# Output of a DFT surrogate for real and hypothetical materials

[ML-DFT (r2SCAN)] Pd6ZrCa [P4/mmm, no. 123], (112) facet: E_vac − E_F = 4.1 eV
[an ML model of a dielectric-dependent hybrid+SOC] β-Al0.25In0.5Ga1.25O3/β-In0.25Ga1.75O3 on β-AlIn0.25Ga0.75O3(001) (remark: this method failed a lab check): conduction-band offset (β-In0.25Ga1.75O3 minus β-Al0.25In0.5Ga1.25O3) = 0.0 eV
[ML-DFT (r2SCAN)] NiSb/Si (110) Schottky junction, with segregated N: interfacial energy = 0.3 J m-2
[ML-r2SCAN with hybrid band edges] a-Sn2Tm2O7–GaN interface (remark: a learned potential made the glass; this method failed a lab check; 4f levels left out): conduction-band offset (Sn2Tm2O7 minus GaN) = -0.2 eV
[ML-DFT (r2SCAN)] Zr3C2Te [P6_3/mmc, no. 194]: unscreened plasma frequency = 3.4 eV
[ML-DFT (r2SCAN)] BaInF5 [C2/c]: shear modulus = 22 GPa
[ML-r2SCAN+rVV10] Fd-3m NdMg2(100) on I4/mmm Ca4As2O(001) (remark: this method failed a lab check): work of separation W_sep = 1.0 J m-2
[an ML model of the study of adsorption in HSE06+D4 (starting from r2SCAN+rVV10's structures)] CoNb4Sb2 [R-3m, no. 166], (11-20) facet: adsorption energy of sulfur from HSE06 with the D4 dispersion correction = -3.2 eV